Machine-learning estimates, not calculations

We ran estimated r2SCAN+rVV10 on Fm-3m LuS(100) on P213 PdGa(100) and found that its work of separation is 1.78 J m-2.